Estimated by a model fitted to DFT

## zinc-blende GaAs, substitutional C on the As site and Ga at a site normally held by As side by side
ML-estimated HSE06 results
binding energy with pair and constituents neutral: 0.67 eV